| Formula | Space group | System | Method | E_vac − EF [eV] |
|---|---|---|---|---|
| ordered ZrGe₁.₅Sn₀.₅ | Pmma, #51 | (010) surface plane | ML-r²SCAN | 4.19 |
| P₂S₄Sc₅ | C2/m, #12 | (111) surface plane | ML-r²SCAN | 3.85 |
| N₂TaTm₃ | Cmcm, #63 | (100) surface plane | ML-r²SCAN | 3.08 |
| Hf₂PdTc | Fm3̄m, #225 | (211) surface plane | ML-r²SCAN+rVV10 | 3.85 |
| Al₂Co₉Th | R3̄m, #166 | (101̄4) surface plane | ML-r²SCAN | 3.97 |
| SnZrCu2 | Fm-3m | (110) surface | ML-r²SCAN | 4.45 |
| MgMn₂PdRu₅Sc₆ | Pm, #6 | (102̄) surface plane | ML-r²SCAN | 3.58 |
| Ag₂Ca₂LaMg₃Ni₃ | P6/mmm, #191 | (101̄2) surface plane | ML-r²SCAN+rVV10 | 3.29 |
| Au₃Si | Pmmn, #59 | (011) surface plane | ML-GGA-PBEsol | 4.94 |
| BaNi3Se4 | R-3m | (02-21) surface | ML-r²SCAN | 4.46 |
| Ba₃Cu₂Pd₂ | R3̄m, #166 | (101̄7) surface plane | ML-r²SCAN | 2.42 |
| BaRh2Zn3 | P6/mmm | (10-11) surface | ML-r²SCAN | 3.17 |